{"formula": "tetragonal YSrAl₅", "sg": "P4/mmm", "xc": "ML-DFT-r2SCAN", "bare Drude plasma energy [eV]": 4.86}
{"formula": "monoclinic RhPd₂Sn₄", "sg": "C2/m", "xc": "ML-DFT-r2SCAN", "bare Drude plasma energy [eV]": 4.90}
{"formula": "orthorhombic ZrCdZnAl", "sg": "Pmmm", "xc": "ML-DFT-r2SCAN", "bare Drude plasma energy [eV]": 4.75}
{"formula": "tetragonal Y₃Pd₇Au₂", "sg": "I4/mmm", "xc": "ML-DFT-r2SCAN", "bare Drude plasma energy [eV]": 3.87}
{"formula": "Y5PdSc4", "sg": "P4/mmm", "xc": "ML-DFT-r2SCAN", "bare Drude plasma energy [eV]": 2.58}
{"formula": "cubic CaHfB₁₂", "sg": "Fm3̄m", "xc": "ML-DFT-r2SCAN", "bare Drude plasma energy [eV]": 4.42}
{"formula": "monoclinic Sr₃Co₂Zn₄", "sg": "C2/m", "xc": "ML-DFT-r2SCAN", "bare Drude plasma energy [eV]": 2.67}
{"formula": "Y3Cu10Ni8Se2", "sg": "P-4", "xc": "ML-DFT-r2SCAN", "bare Drude plasma energy [eV]": 2.42}
{"formula": "orthorhombic PtAu₃Zn₈", "sg": "Fmmm", "xc": "ML-DFT-r2SCAN", "bare Drude plasma energy [eV]": 7.36}
{"formula": "Lu4GeC2Bi", "sg": "P-6m2", "xc": "ML-DFT-r2SCAN", "bare Drude plasma energy [eV]": 4.56}
{"formula": "hexagonal LaNi₃In₂", "sg": "P6̄2m", "xc": "ML-DFT-r2SCAN", "bare Drude plasma energy [eV]": 3.32}
{"formula": "Ca2LaMg2", "sg": "Cmcm", "xc": "ML-DFT-r2SCAN", "bare Drude plasma energy [eV]": 2.45}
{"formula": "tetragonal Y₂CrPdO", "sg": "P4/mmm", "xc": "ML-DFT-r2SCAN", "bare Drude plasma energy [eV]": 3.26}
{"formula": "cubic Cu₄AgP", "sg": "F4̄3m", "xc": "ML-DFT-r2SCAN", "bare Drude plasma energy [eV]": 3.93}
{"formula": "tetragonal Nb₄Cr₅Ni", "sg": "P4/mmm", "xc": "ML-DFT-r2SCAN", "bare Drude plasma energy [eV]": 4.28}
{"formula": "orthorhombic Mg₅In₄Al", "sg": "Fmmm", "xc": "ML-DFT-r2SCAN", "bare Drude plasma energy [eV]": 8.66}
{"formula": "V6NiRu5", "sg": "Imm2", "xc": "ML-DFT-r2SCAN", "bare Drude plasma energy [eV]": 3.18}
{"formula": "trigonal Sc₄Ir₂Mn₃", "sg": "P3̄m1", "xc": "ML-DFT-r2SCAN", "bare Drude plasma energy [eV]": 2.36}
{"formula": "monoclinic BaNi₁₁Au", "sg": "C2/m", "xc": "ML-DFT-r2SCAN", "bare Drude plasma energy [eV]": 3.46}
{"formula": "tetragonal Ca₂Pd₄SnSb₃", "sg": "P4̄m2", "xc": "ML-DFT-r2SCAN", "bare Drude plasma energy [eV]": 4.72}
{"formula": "orthorhombic Re₂₀Zn₃Al₇", "sg": "Cmmm", "xc": "ML-DFT-r2SCAN", "bare Drude plasma energy [eV]": 3.25}
{"formula": "cubic Ca₂GaAg", "sg": "Pm3̄m", "xc": "ML-DFT-r2SCAN", "bare Drude plasma energy [eV]": 5.62}
{"formula": "hexagonal Li₂CuGe", "sg": "P6₃/mmc", "xc": "ML-DFT-r2SCAN", "bare Drude plasma energy [eV]": 5.58}
{"formula": "tetragonal Co₄Au₃Sn", "sg": "I4/mmm", "xc": "ML-DFT-r2SCAN", "bare Drude plasma energy [eV]": 5.02}
{"formula": "Y3P2", "sg": "Pnma", "xc": "ML-DFT-r2SCAN", "bare Drude plasma energy [eV]": 1.90}
{"formula": "tetragonal SrCaRu₂Pd₂", "sg": "P4mm", "xc": "ML-DFT-r2SCAN", "bare Drude plasma energy [eV]": 3.60}
{"formula": "monoclinic RbYbAuS₂", "sg": "Pm", "xc": "ML-r²SCAN+rVV10", "bare Drude plasma energy [eV]": 1.00}
{"formula": "monoclinic Sc₅YSe₆", "sg": "C2/m", "xc": "ML-r²SCAN+rVV10", "bare Drude plasma energy [eV]": 5.33}
{"formula": "Sc2IrGa5", "sg": "I4/mmm", "xc": "ML-DFT-r2SCAN", "bare Drude plasma energy [eV]": 5.44}
{"formula": "orthorhombic Hg₂Si", "sg": "Pnma", "xc": "ML-DFT-r2SCAN", "bare Drude plasma energy [eV]": 4.01}
{"formula": "Ta11Al2Zn22Rh4", "sg": "P4/nmm", "xc": "ML-DFT-r2SCAN", "bare Drude plasma energy [eV]": 2.78}
{"formula": "orthorhombic In₂₁Ga₃Cu₁₆Ru₄Pt₂₈", "sg": "Cmce", "xc": "ML-DFT-r2SCAN", "bare Drude plasma energy [eV]": 3.81}